A fitted model's guesses for possibly hypothetical materials (not first-principles results):

Na2PtH6 [Fm-3m], magnesium-for-sodium substitution by ML-r²SCAN with HSE06 band edges (remark: further charges may be stable) -> (0/+) CTL above the VBM 4.48 eV